Surrogate-model predictions

estimated HSE06 predicts that F on O's site next to interstitial Li in rutile GeO2 (space group P42/mnm) has a binding energy of the pair in charge state +2 of -0.32 eV. ML-HSE06 gives a copper interstitial beside silver on the silicon site in diamond cubic Si (space group Fd-3m) a E_B (neutral) of 1.23 eV. ML-estimated r2SCAN predicts that the +1 state of As in interstitial configuration in SnO2 (rutile) has a rate-limiting migration barrier of 0.82 eV. surrogate HSE06 predicts that the nearest-neighbour configuration of a single S atom replacing C and a single Ni atom replacing C in diamond has a binding energy (positive if they attract) (Ni_C(0) + S_C(+1) → Ni_C–S_C(+1)) of 3.24 eV. ML-estimated HSE06 gives a complex of a single Zn atom replacing Si and one C atom in place of a host O atom at nearest-neighbour separation in quartz (SiO2) (space group P3221) a complex binding energy, C_O(0) + Zn_Si(0) → C_O–Zn_Si(0) of 5.28 eV. ML-predicted HSE06 predicts that a complex of interstitial Li and a Li interstitial in monoclinic HfO2 (space group P21/c) has an equilibrium binding energy at the conduction band's bottom of 0.21 eV. ML-HSE06 gives a complex of phosphorus substituting for nitrogen and a N_i interstitial in wurtzite AlN an energy released by the reaction P_N(+3) + N_i(+2) → P_N–N_i(+5) of 2.14 eV. estimated HSE06 predicts that substitutional Ag on the C sublattice next to a Cl_C substitution in 4H-SiC has an association energy for Ag_C(-1) + Cl_C(+2) → Ag_C–Cl_C(+1) of 2.52 eV. ML-predicted HSE06 gives a complex of Al on the Ga site and O on the As site in ZB GaAs a charge-conserving binding energy for Al_Ga(0) + O_As(+1) → Al_Ga–O_As(+1) of 0.4 eV. ML-estimated HSE06 predicts that substitutional Ba on the Al site adjacent to Ga substituting for Al in θ-Al2O3 (remark: shallow levels aren't counted) has a thermodynamic 0/-1 level above the valence band of 1.66 eV. estimated HSE06 gives the I_O-Sc_Zr pair in monoclinic ZrO2 (space group P21/c) a binding energy (positive if they attract) (I_O(+1) + Sc_Zr(-1) → I_O–Sc_Zr(0)) of 0.75 eV. estimated HSE06 gives a nearest-neighbor pair of Mg substituting for Ga and a Be atom occupying a Zn site in InGaZnO4 (space group P2/m) (an ordered alloy) a pair binding energy (Be_Zn(0) + Mg_Ga(0) → Be_Zn–Mg_Ga(0)) of 0.36 eV. estimated HSE06 gives P on interstitial sites [+5] in wurtzite BeO a migration barrier of 3.58 eV. ML-HSE06 predicts that B on Ti's site next to Be on Ti's site in anatase TiO2 (space group I41/amd) has a binding energy at E_F = mid-gap of 0.1 eV. surrogate HSE06 predicts that the nearest-neighbour configuration of Zr substituting for Mo and Nb on the Mo sublattice in bulk 2H-MoS2 has an equilibrium binding energy at the valence band's top of -0.19 eV. ML-HSE06 gives the C_Zn-O_Se pair in zinc-blende ZnSe a Fermi-level-dependent binding energy at the valence band's top of 0.67 eV. ML-HSE06 gives the Al_B-Na_i complex in h-BN (space group P63/mmc) a neutral-state association energy of 1.61 eV. surrogate HSE06 gives a Zn atom occupying a W site beside P replacing a W atom in tungstenite (WS2) (space group P63/mmc) a binding energy (positive if they attract) (Fermi level at mid-gap) of -0.16 eV. ML-estimated r2SCAN gives Hf on the Zn site paired with a Zn vacancy in charge state -1 in ZnTe (space group F-43m) (zinc-blende) a migration energy of 1.51 eV. ML-predicted HSE06 predicts that one Li atom in an interstitial position adjacent to Mo occupying one Ga site in β-Ga2O3 has a binding energy (positive if they attract) (Mo_Ga(+1) + Li_i(+1) → Mo_Ga–Li_i(+2)) of -0.35 eV. surrogate HSE06 gives one Al atom in place of a host Ga atom with interstitial C as its nearest neighbour in wurtzite GaN (space group P63mc) (remark: shallow levels aren't counted) a ε(+1/0) measured down from the conduction band edge of 1.36 eV. estimated HSE06 gives an extra Ni atom between lattice sites next to one Sn atom in place of a host In atom in zinc-blende InP a binding energy (attraction positive) for Sn_In(+1) + Ni_i(0) → Sn_In–Ni_i(+1) of 0.07 eV. estimated HSE06 gives C at a site normally held by La directly beside an interstitial Cr atom in hexagonal La2O3 (space group P-3m1) a binding energy for C_La(+1) + Cr_i(+1) → C_La–Cr_i(+2) of 1.36 eV. ML-estimated HSE06 gives Mn on Sc's site next to Ta on Sc's site in bixbyite Sc2O3 a pair binding energy (Mn_Sc(+2) + Ta_Sc(+2) → Mn_Sc–Ta_Sc(+4)) of -0.85 eV. ML-HSE06 predicts that a Ge_Ga substitution next to nitrogen on the phosphorus site in zinc-blende GaP (remark: shallow levels aren't counted) has a transition level above valence band (+1/-1) of 1.97 eV. ML-HSE06 predicts that a nearest-neighbor pair of a Si vacancy and Ag replacing a Si atom in β-Si3N4 (remark: shallow levels aren't counted) has a (-2/-3) level measured from the valence band maximum of 2.46 eV.